{"compound": "BiAl3(GaO3)4", "space_group": "R32", "method": "ML-r2SCAN", "maximum k_t² [%]": 0.33}
{"compound": "Y5Mn2Te", "space_group": "I4/mcm", "method": "ML-r2SCAN", "current spin polarisation P [%]": 14}
{"compound": "TaNb3Zn16Rh20", "space_group": "P4/mmm", "method": "ML-r2SCAN", "700–1350 nm absorption cross section per volume of a sphere in water in the small-particle limit [μm²/μm³]": 4.77}
{"compound": "Mo15O37Br3", "space_group": "C2/m", "method": "ML-r2SCAN", "energy gain of the FM state over the most stable alternative spin configuration [meV per magnetic atom]": -1}
{"compound": "La4ScPt5", "space_group": "Pbam", "method": "ML-r2SCAN", "400–700 nm absorption cross section per volume of a sphere in water in the small-particle limit [μm²/μm³]": 17.7}
{"compound": "YCoRu", "space_group": "Imma", "method": "ML-r2SCAN", "max. atomic-sphere spin moment m_s [μB]": 1.70}
{"compound": "La5Mg5Ti3Ga10Pd2", "space_group": "P4mm", "method": "ML-r2SCAN", "13 component of the elastic stiffness tensor in Voigt notation [GPa]": 51}
{"compound": "TiBeMn2B4", "space_group": "P2/m", "method": "ML-r2SCAN", "ε_2^inter(5 eV)": 10.0}